Estimates, from a fitted model

ML-estimated modulus of compression [GPa]
GaN0.9999Sn0.0001 is 210
Rh3In3ErYb3 is 90
Pd3Ta2 is 210
PtY2 is 80
Rb4Si24 is 80
SeH is 9
Co12La2As7 is 140
IrLa6 is 34